ML-r²SCAN+rVV10 with HSE06 band edges predicts that P-3m1 BaMg2Sb2(0001) on Pnna SnWO4(010) has a valence band lineup (BaMg2Sb2 measured from SnWO4) of 1.4 eV.